Surrogate-model predictions

## Rh(100) (Fm-3m)/PtSi(011) (Pnma) interface
ML-predicted r2SCAN+rVV10 results
ideal work of separation (W_sep): 4.2 J/m2

## ScN(001) covered by W(110)
ML-predicted r2SCAN+rVV10 results
remark: this method failed its lab check
separation work: 2.4 J/m2

## Pmmn Cu3Sn(001) on R-3m UO2F2(0001)
ML-predicted r2SCAN+rVV10 results
remark: this method failed a lab check: work of separation
ideal work of separation (W_sep): 0.4 J/m2

## Fm-3m TbTe(100) on P4132 Nb3Al2C(100)
ML-predicted r2SCAN+rVV10 results
ideal work of separation (W_sep): 1.7 J/m2

## Ni3Sn4(100) (C2/m)/RbTmO2(10-11) (R-3m) interface
ML-predicted r2SCAN+rVV10 results
remark: this method failed a lab check: work of separation
ideal work of separation (W_sep): 1.2 J/m2

## YCu5(11-21) (P6/mmm)/PrMg2(110) (Fd-3m) interface
ML-predicted r2SCAN+rVV10 results
ideal work of separation (W_sep): 2.5 J/m2

## InSiTe3(0001) (P-31m)/K2S(111) (Fm-3m) interface
ML-predicted r2SCAN+rVV10 results
ideal work of separation (W_sep): 0.3 J/m2

## MoN(0001) covered by Zn(0001)
ML-predicted r2SCAN+rVV10 results
remark: this method has passed no lab check, and failed one on pairs that react
separation work: 2 J/m2

## MoSi2(101) (I4/mmm)/Mg2Sn(111) (Fm-3m) interface
ML-predicted r2SCAN+rVV10 results
remark: this method failed a lab check: work of separation
ideal work of separation (W_sep): 1.6 J/m2

## MnBi(10-10) (P63/mmc)/KBiS2(10-14) (R-3m) interface
ML-predicted r2SCAN+rVV10 results
remark: this method failed a lab check: work of separation
ideal work of separation (W_sep): 0.4 J/m2

## Ti5Se4(110) (I4/m)/TbMg(100) (Pm-3m) interface
ML-predicted r2SCAN+rVV10 results
ideal work of separation (W_sep): 2 J/m2

## C2/m TaAs2(10-1) on Pm-3m TmAu(111)
ML-predicted r2SCAN+rVV10 results
ideal work of separation (W_sep): 2.5 J/m2

## Ni3B(010) (Pnma)/NbRu(110) (P4/mmm) interface
ML-predicted r2SCAN+rVV10 results
ideal work of separation (W_sep): 5.2 J/m2

## SrMg(110) (Pm-3m)/CoGa3(001) (P42/mnm) interface
ML-predicted r2SCAN+rVV10 results
ideal work of separation (W_sep): 2.1 J/m2

## SrNbO3(100) (Pnma)/LaCuOS(102) (P4/nmm) interface
ML-predicted r2SCAN+rVV10 results
remark: this method failed a lab check: work of separation
ideal work of separation (W_sep): 1.5 J/m2

## Li(100) (Im-3m)/ZrAl3(001) (I4/mmm) interface
ML-predicted r2SCAN+rVV10 results
ideal work of separation (W_sep): 2 J/m2

## CuGaO2(01-12) (R-3m)/CuAlO2(01-12) (R-3m) interface
ML-predicted r2SCAN+rVV10 results
ideal work of separation (W_sep): 2.3 J/m2

## ReO3(110) covered by Cu3Au(111)
ML-predicted r2SCAN+rVV10 results
remark: this method has passed no lab check, and failed one on pairs that react
separation work: 0.8 J/m2

## Mo(110) on PdCoO2(01−11) (delafossite structure)
ML-predicted r2SCAN+rVV10 results
remark: this method has passed no lab check, and failed one on pairs that react
separation work: 3.8 J/m2

## VB2(10-12) (P6/mmm)/GeTe(111) (Fm-3m) interface
ML-predicted r2SCAN+rVV10 results
remark: this method failed a lab check: work of separation
ideal work of separation (W_sep): 2.4 J/m2

## Pm-3m TiTc(110) on P63/mmc Ru(10-10)
ML-predicted r2SCAN+rVV10 results
ideal work of separation (W_sep): 5.6 J/m2

## Pt2Si(100) (I4/mmm)/WN(10-12) (P-6m2) interface
ML-predicted r2SCAN+rVV10 results
ideal work of separation (W_sep): 3.8 J/m2

## Mo3Al2C(100) (P4132)/Li(110) (Im-3m) interface
ML-predicted r2SCAN+rVV10 results
ideal work of separation (W_sep): 2.4 J/m2

## La2BiO2(103) (I4/mmm)/Li(100) (Im-3m) interface
ML-predicted r2SCAN+rVV10 results
ideal work of separation (W_sep): 1.1 J/m2

## LaSn3(110) (Pm-3m)/ScNi2(100) (Fd-3m) interface
ML-predicted r2SCAN+rVV10 results
ideal work of separation (W_sep): 2.9 J/m2

## Pnnm Bi2O2S(021) on R3m InSe(0001)
ML-predicted r2SCAN+rVV10 results
ideal work of separation (W_sep): 0.3 J/m2

## NaErS2(0001) (R-3m)/La2O3(01-11) (P-3m1) interface
ML-predicted r2SCAN+rVV10 results
ideal work of separation (W_sep): 0.6 J/m2

## NbRu(111) (P4/mmm)/Dy2O2Te(102) (I4/mmm) interface
ML-predicted r2SCAN+rVV10 results
remark: this method failed a lab check: work of separation
ideal work of separation (W_sep): 2.2 J/m2

## Im-3m Nb(110) on P63/mmc Zr2InN(10-10)
ML-predicted r2SCAN+rVV10 results
ideal work of separation (W_sep): 2 J/m2

## LuPd(100) (Pm-3m)/YSi2(11-20) (P6/mmm) interface
ML-predicted r2SCAN+rVV10 results
ideal work of separation (W_sep): 2.5 J/m2

## SrO(110) covered by Os(0001)
ML-predicted r2SCAN+rVV10 results
remark: this method failed a lab check: a work of adhesion's change between two substrates
separation work: 1.3 J/m2

## Im-3m Fe(110) on R-3c LaAlO3(01-12)
ML-predicted r2SCAN+rVV10 results
remark: this method failed a lab check: work of separation
ideal work of separation (W_sep): 1.5 J/m2